Learned estimates of DFT results for possibly hypothetical materials.

[ML-r2SCAN+rVV10] rhombohedral Cu₃Na₂CsP₂ (No. 166), neutral phosphorus monovacancy, P-rich: defect formation enthalpy ΔH_f = 3.22 eV
[ML-r2SCAN] a-ZrO₂–crystalline Ru₃Ir interface, with 4.5 interfacial O atoms per nm² (remark: a learned potential made the glass): unrelaxed work of adhesion = 1.86 J/m²